{"formula": "Al2Pd3", "sg": "C2/m", "xc": "ML-r²SCAN", "plasma frequency [eV]": 5.93}
{"formula": "Ba4SnO", "sg": "C2/c", "xc": "ML-r²SCAN", "bulk modulus [GPa]": 16.3}
{"formula": "β-In0.5Al0.5GaO3/β-In0.5Al1.5O3 heterojunction on β-Al1.25Ga0.75O3(010)", "xc": "an ML model of a dielectric-dependent hybrid + spin-orbit coupling", "remark": "this method failed a lab check", "hole barrier from the first layer into the second [eV]": 0.50}
{"formula": "a-Ge24Se63Te13", "xc": "ML-r²SCAN+rVV10", "remark": "a learned potential made the glass", "formation energy [eV/atom]": -0.12}
{"formula": "(102) HfZn2Ge surface", "sg": "P4/mmm", "xc": "ML-PBEsol", "work function [eV]": 4.34}
{"formula": "ZrO2 with a crystalline Ti3MoC4 overlayer", "xc": "ML-r²SCAN", "remark": "a learned potential made the glass", "unrelaxed work of separation [J/m²]": 1.53}
{"formula": "K4ZnSb2", "sg": "R-3m", "xc": "ML-r²SCAN+rVV10", "bulk modulus [GPa]": 14.6}
{"formula": "K3Al2B4Sb3O18", "sg": "R-3", "xc": "ML-r²SCAN", "electronic permittivity by r2SCAN": 2.89}
{"formula": "(311) Rb2NaGaP2 surface", "sg": "F-43c", "xc": "ML-r²SCAN+rVV10", "ionization energy [eV]": 2.41}
{"formula": "a-Si0.72Y0.18B0.1O0.78N0.72", "xc": "ML-r²SCAN with HSE06's shift", "remark": "a learned potential made the glass; this method failed a lab check", "predicted Tauc gap [eV]": 4.76}
{"formula": "MgTi4Sn3AsPt3", "sg": "P1", "xc": "ML-r²SCAN+rVV10", "shear modulus [GPa]": 54}
{"formula": "TaGeTe3 (2L)", "xc": "ML-r²SCAN+rVV10", "remark": "this method failed a lab check", "work of separation [J/m²]": 0.330}
{"formula": "AlN", "sg": "F-43m", "case": "Al on N's site", "xc": "ML-HSE06", "remark": "further charges may be stable", "transition level above valence band (0/-1) [eV]": 3.96}
{"formula": "BaCaZnS3", "sg": "Cmcm", "case": "(151) surface, from the bulk band edges", "xc": "ML-HSE06", "ionization energy [eV]": 5.15}
{"formula": "BiAlTe", "sg": "Pm", "xc": "ML-r²SCAN and r²SCAN+rVV10", "static dielectric constant": 10.5}
{"formula": "Ta5B6 on ZnTe(110)", "xc": "ML-r²SCAN", "interface energy [J/m²]": 1.88}